Surrogate-model predictions

Task: estimate the ML-estimated r2SCAN+rVV10 result for cubic carbon (100) covered by orthorhombic Pd3Te2 (010) (remark: this method failed a lab check: work of separation).
Answer: W_sep 3 J/m2

Task: estimate the ML-estimated r2SCAN+rVV10 result for cubic lanthanum dihydride (111) covered by fcc copper (110).
Answer: W_sep 2.2 J/m2

Task: estimate the ML-estimated r2SCAN+rVV10 result for cubic cadmium fluoride (111) covered by cubic Ba3SnO (111) (remark: this method failed a lab check: work of separation).
Answer: W_sep 2.2 J/m2

Q: What does ML-estimated r2SCAN+rVV10 give for tetragonal Nb3Si2 (100) covered by cubic LaRh2 (100)?
A: The W_sep is 4.2 J/m2.

Q: What does ML-estimated r2SCAN+rVV10 give for cubic iridium (110) covered by hexagonal Nb3S4 (10-10)?
A: The W_sep is 3 J/m2.

Task: estimate the ML-estimated r2SCAN+rVV10 result for cubic zinc selenide (111)B covered by trigonal nickel ditelluride (0001) (remark: this method failed a lab check: work of separation).
Answer: W_sep 0.5 J/m2

Task: estimate the ML-estimated r2SCAN+rVV10 result for Pm-3m ScAl3(111) on Pm-3m TmAu(111).
Answer: W_sep 2.3 J/m2

Task: estimate the ML-estimated r2SCAN+rVV10 result for Fddd Ag2SeO4(001) on Pnma LaYO3(110).
Answer: W_sep 1.3 J/m2